Within ML-r²SCAN, Ag2CdSiS4 (space group I-42m) is found to have a maximum phonon wavenumber of 531 cm⁻¹.
Within ML-r²SCAN, LaTaO4 (space group P-4m2) is found to have a maximum phonon wavenumber of 854 cm⁻¹.
Within ML-r2SCAN+rVV10, YLa2Cu2O4As2 (space group #139) is found to have a maximum phonon wavenumber of 615 cm⁻¹.
Within ML-r²SCAN, CaFe2SiP (space group #107) is found to have a maximum phonon wavenumber of 401 cm⁻¹.
Within ML-r²SCAN, foordite SnNb2O6 is found to have a maximum phonon wavenumber of 914 cm⁻¹.
RbPSeS2 (space group #71) was studied in ML-r2SCAN+rVV10, where its maximum phonon wavenumber equals 670 cm⁻¹.
Within ML-r²SCAN, Pt3Se2 (space group R32) is found to have a maximum phonon wavenumber of 222 cm⁻¹.
Within ML-r²SCAN, KLiZn2SbF9 (space group #62) is found to have a maximum phonon wavenumber of 564 cm⁻¹.